A fitted model's guesses for materials that may not exist:

TaTi3Zr4(010) (Cmmm) by ML-DFT (r2SCAN) => γ_surf 1.77 J/m^2
LaPtGeSi (Cmcm), (101) surface by ML-DFT (r2SCAN) => γ_surf 1.17 J/m^2
TbAgIn2(211) (Pnma) by ML-DFT (r2SCAN) => γ_surf 0.95 J/m^2
Sr2Ni3Ge (Fmmm), (011) surface by ML-DFT (r2SCAN) => γ_surf 0.96 J/m^2